Machine-learned estimates follow: all values approximate what the named method would give, and none is a calculation or measurement. Some random noise has been added.

Within ML-estimated HSE06, the binding energy (positive if they attract) (between neutral defects) for interstitial sodium complexed with sodium substituting for silicon (Na_i–Na_Si) in zinc-blende Si0.5Ge0.5 (modeled as an ordered alloy) comes to 1.94 eV.
As for the vacancy-dopant cluster B2ZnV in diamond-cubic germanium, the vacancy-dopant cluster binding energy (amount by which the neutral cluster lies below all its isolated neutral parts) with ML-estimated HSE06 comes out at 1.1 eV.
Density functional theory with ML-estimated r2SCAN puts the interfacial segregation energy (energy at the preferred interface site, taking the semiconductor interior as zero) for one S atom in an interstitial position placed at the HfGe-on-Si (100) interface (remark: an idealized interface) at about -3.03 eV.
Using ML-estimated r2SCAN, we find that the segregation energy (best interface site versus semiconductor bulk, negative values favour pile-up) for As on the Si sublattice at the HfSi/SiGe (110) interface (remark: an idealized interface) is about -1.1 eV.
For a system consisting of a complex of a scandium interstitial defect and a fluorine interstitial defect in magnesium oxide, the ML-estimated HSE06 binding energy (positive if they attract) (between neutral defects) is 7.7 eV.
Method: ML-estimated r2SCAN+rVV10; property: relaxed interfacial work of separation; structure: an overlayer of Os (0001) on TaN (101̄1) (ε-TaN structure) with 9.0e14 atoms/cm² of O at the buried interface (remark: this method has passed no lab check, and failed one on pairs that react); value: about 0.7 J m⁻².
Result for one Ga atom in place of a host Ge atom at the Ru/Ge (111) interface (remark: an idealized interface), ML-estimated r2SCAN level, bulk-to-interface transfer energy (dopant energy at the best interface site minus that in the semiconductor): -0.5 eV.
ML-estimated r2SCAN relaxed work of separation for an interface holding C at an areal density of 6.0 nm^-2 between Sn (100) and Al₂O₃ (0001) (corundum structure) (remark: not checked against measurements): about 0.43 J m⁻².
Checked the ML-estimated HSE06 pair binding energy for neutral pair from neutral constituents (energy released on pairing) for a Pd-on-Ti substitution complexed with a Zn-on-Ti substitution in antiferrodistortive SrTiO3 and got 0.14 eV.
Method: ML-estimated HSE06; property: complex binding energy (neutral defects, positive if bound); structure: interstitial Na next to interstitial Pd in wurtzite GaN (P63mc); value: 2.3 eV.
